Approximate values from a learned model (not first-principles results)

Calculations on the Ge0.9375Si0.0625–Sn0.09375Si0.90625 heterointerface on Si(001) with ML-HSE06+SOC (remark: this method failed a lab check) yield a VBO (Si0.0625Ge0.9375 − Si0.90625Sn0.09375) of 0.6 eV.
With ML-r²SCAN, we obtain for Sr9Y3Co26Sn2 (P2/m) a G of 28 GPa.
Calculations on Ti8Nb4Al15Ge3 (Imm2) with ML-r²SCAN yield a bulk modulus B of 133 GPa.
With ML-r2SCAN+rVV10, we obtain for tetragonal Zn2Mg3Se5 (No. 119) (remark: without LO-TO splitting) an ω_max(Γ) of 330 cm⁻¹.